Estimates, from a fitted model

Each compound, then its ML-estimated volume per atom [Å³]
Ge(PbSe2)2 28.0
rhombohedral K3V2O6 [R-3, rhombohedral] 16.39
K2Cs2Sb2O7 19.66
Na2Hg7P8F6 19.41
RbKMoH4O6 14.03
Rb2LiYbB2O6 13.83
BaSe3O7 16.18
AuBiSCl2 24.6